Estimates, from a fitted model

Columns: ML-estimated band-gap energy [eV]; ML-estimated enthalpy of formation [eV/atom]; ML-estimated bulk modulus [GPa]
CdAg2GeS0.14Se3.86, 1.49, -0.35, 48.9
AgNa2NbS4, 2.64, -1.00, 22.5
Li2Al5Ag15Te4Se12, 1.59, -0.48, 44.7
RbBr0.2Cl0.8, 7.70, -2.20, 16.2
KEuP0.5As0.5Se4, 1.38, -1.12, 23.2
ClLa3Mo4O16, 3.67, -2.68, 76
Ba0.1Nd0.9TiO3, 0.62, -3.54, 154
Ho3Ga0.9Al0.1S6, 2.85, -2.00, 79
Ag2CsS3Y, 2.46, -1.28, 42.1
Cu0.95Ba0.05Ta2O6, 2.59, -2.61, 193
Cs2PS3 (space group P321), 3.77, -1.18, 14.5
ZrFe0.17Te0.29Se1.71, 0.30, -1.35, 43.8
Hg0.44Zn0.56Te (space group Pmn21), 0.82, -0.37, 45.8
Cd0.2Ga0.8Sb0.9Te0.1, 0.66, -0.21, 55
CeO5Sm2, 3.27, -3.74, 135
BrO4Sb3, 2.90, -1.36, 28.7
Li0.6Tl0.4BiSe2, 0.43, -0.57, 40.2
F2, 6.13, -0.22, 4.01
ordered Al0.5Ga0.5Sb, 1.20, -0.25, 57
GaSiTe3, 1.04, -0.30, 32.9
Rb4Zn6BiSbS11, 2.12, -0.98, 31.5
CoO6Pr2V, 0.50, -2.96, 158
Cl9FeN3P3 (space group Pmn2_1), 2.95, -0.78, 13.3
Al0.97Sc0.03N, 6.00, -1.65, 201
O0.9Se0.1, 3.74, 0.00, 8.3
Eu0.9Sr0.1Mn2P2, 0.60, -0.98, 62
Na3O32Ta9Te4, 3.89, -2.50, 95
K2Ga3AgSe6, 1.94, -0.91, 27.7
EuCa0.45Cu2.55Fe4O12, 0.39, -1.69, 198
CuAlSe1.54S0.46 (space group I-42d), 2.85, -0.83, 81
TaAgV0.02Se1.98O7 (space group Cmcm), 3.43, -1.50, 45.4
Ba3O32P8SY4, 7.88, -3.11, 78